Estimated by a model fitted to DFT

At the ML-predicted r2SCAN+rVV10 level, Cu3Au(111) on C(0001) (graphite structure) (remark: this method failed its lab check) shows a work of separation of 0.4 J/m².
At the ML-predicted r2SCAN+rVV10 level, Ce(111) on SiO2(101) (α-cristobalite structure) (remark: this method failed a lab check: a work of adhesion's change between two substrates) shows a work of separation of 0.6 J/m².